Estimates from a network trained on simulations for real and hypothetical materials (not calculations).

Within ML-r2SCAN+rVV10 with HSE06 band edges, a film of rhombohedral KErTe2 (10-14) on orthorhombic CsPbBr3 (010) (remark: 4f levels left out) is found to have a valence band offset ΔEv (positive if lower in CsPbBr3) of 0.9 eV.
Si30.8Y7.7O38.1N23.4 glass was studied in ML-r²SCAN (remark: a learned potential made the glass), where its estimated bandgap with tail states equals 3.6 eV.